Machine-learned estimates follow: all values approximate what the named method would give, and none is a calculation or measurement. Some random noise has been added.

Based on surrogate r2SCAN, the best-site segregation energy (interface minus semiconductor interior) for the C_Si substitutional defect at the interface between HfRh and Si(111) (remark: an idealized interface) is estimated at 0.0 eV.
We consider a single Fe interstitial at the Ge(001) face beneath a layer of CaGe (remark: an idealized interface), for which the surrogate r2SCAN best-site segregation energy (interface minus semiconductor interior) is -1.01 eV.
For Cu on Si(110) with an interstitial W atom at the interface (remark: an idealized interface), surrogate r2SCAN gives the segregation energy per dopant atom as -1.9 eV.
For an extra C atom between lattice sites located at the Si(111)/YSb boundary (remark: an idealized interface), we find the surrogate r2SCAN energy of segregation (dopant at the optimal interface site minus dopant in the semiconductor) to be -3.4 eV.
Going by surrogate r2SCAN, the segregation energy (negative when the best interface site is more stable than a site inside the semiconductor) for the Cr interstitial placed at the Eu-on-SiGe(001) interface (remark: an idealized interface) should be about -2.37 eV.
In the case of one Cr atom in an interstitial position at the interface that Si(001) forms with HfRh (remark: an idealized interface), the interfacial segregation energy (energy at the preferred interface site, taking the semiconductor interior as zero) from surrogate r2SCAN is about -1.97 eV.
The predicted interface segregation energy for Hf at an interstitial site at the interface that Si(001) forms with LaZn4 (remark: an idealized interface), using surrogate r2SCAN, is -1.5 eV.
For an interface between Pd5B2 and Ge(001) containing one Sc atom in an interstitial position (remark: an idealized interface), we find the surrogate r2SCAN bulk-to-interface segregation energy to be -3.2 eV.
If surrogate r2SCAN is used for an extra Pt atom between lattice sites at the CaAl2/Si(111) interface (remark: an idealized interface), the resulting interfacial segregation energy is -2.4 eV.
At the surrogate r2SCAN level, the dopant segregation energy for P on the Ge sublattice in the interfacial region of Cr/Ge(111) (remark: an idealized interface) is about -1.8 eV.
Within surrogate r2SCAN, the segregation energy per atom (most stable interface position minus a position inside the semiconductor) for a single Cu interstitial at the interface between Ni3Sn4 (relaxed from COD 2106093) and Si(001) (remark: an idealized interface) comes to -1.2 eV.
